## Rb2Te3 (space group #62), chlorine on the tellurium site
ML-r²SCAN+rVV10 with HSE06 band edges results
remark: further charges may be stable
(+1/0) defect level above the top of the valence band: 0.5 eV

## Sc6MoO12 (space group #148), native oxygen interstitial
ML-r²SCAN with HSE06 band edges results
remark: further charges may be stable
(+1/0) defect level above the top of the valence band: 1.2 eV

## CdSiSbP (space group I212121), Sb vacancy
ML-hybrid DFT (HSE06) results
remark: further charges may be stable
(+1/0) defect level above the top of the valence band: 0.3 eV

## Ba3SrO4 (space group Cmmm), interstitial Sr
ML-hybrid DFT (HSE06) results
remark: further charges may be stable
(+1/0) defect level above the top of the valence band: 3.4 eV

## SrSb6S4(PS4)4 (space group #2), arsenic on the sulfur site
ML-r²SCAN with HSE06 band edges results
remark: further charges may be stable
(+1/0) defect level above the top of the valence band: 0.8 eV

## Ba2SiO4 (space group #62), arsenic on the silicon site
ML-r²SCAN with HSE06 band edges results
remark: further charges may be stable
(+1/0) defect level above the top of the valence band: 4.1 eV

## Al9Ga2BN12 (space group #2), silicon on the aluminum site
ML-hybrid DFT (HSE06) results
remark: further charges may be stable
(+1/0) defect level above the top of the valence band: 4.6 eV

## HfS2 (space group #227), hydrogen interstitial defect
ML-r²SCAN with HSE06 band edges results
remark: further charges may be stable
(+1/0) defect level above the top of the valence band: 1.4 eV

## ScVO4 (space group Cmcm), F on O's site
ML-hybrid DFT (HSE06) results
remark: further charges may be stable
(+1/0) defect level above the top of the valence band: 3.1 eV

## Ca2PdO4 (space group Pbam), Gd on Ca's site
ML-r²SCAN with HSE06 band edges results
remark: further charges may be stable; 4f levels left out
(+1/0) defect level above the top of the valence band: 1.7 eV

## Zn2Ti3O8 (space group #212), yttrium on the oxygen site
ML-hybrid DFT (HSE06) results
remark: further charges may be stable
(+1/0) defect level above the top of the valence band: 3.9 eV

## LiNbO3 (space group #161), hydrogen interstitial defect
ML-hybrid DFT (HSE06) results
remark: further charges may be stable
(+1/0) defect level above the top of the valence band: 4.4 eV

## chalcopyrite AgInTe2, hafnium on the indium site
ML-DD-RSH-CAM results
remark: further charges may be stable
(+1/0) defect level above the top of the valence band: 1.2 eV

## Li6NBr3 (space group #73), sulfur on the nitrogen site
ML-r²SCAN with HSE06 band edges results
remark: further charges may be stable
(+1/0) defect level above the top of the valence band: 3.4 eV

## Y3ONS2 (space group #12), chlorine on the sulfur site
ML-r²SCAN with HSE06 band edges results
remark: further charges may be stable
(+1/0) defect level above the top of the valence band: 3.2 eV

## NbSeCl3 (space group #13), hydrogen interstitial defect
ML-DD-RSH-CAM results
remark: further charges may be stable
(+1/0) defect level above the top of the valence band: 1.2 eV